# A fitted model's guesses for possibly hypothetical materials (not first-principles results)

## In<sub>2</sub>Ho<sub>3</sub>S<sub>2</sub>N<sub>7</sub>O<sub>19</sub> [No. 12]
ML-DFT-r2SCAN results
hole polaron binding energy: 305 meV